Estimated by a model fitted to DFT

hexagonal Ni3N(0001) grown on cubic Si(110) was studied in ML-predicted r²SCAN+rVV10 (remark: this method failed a lab check: work of separation), where its work of interfacial separation equals 4.02 J m⁻².

Within ML-predicted r²SCAN+rVV10, tetragonal ZnCN2(110) grown on orthorhombic KCuO2(110) is found to have a work of interfacial separation of 0.52 J m⁻².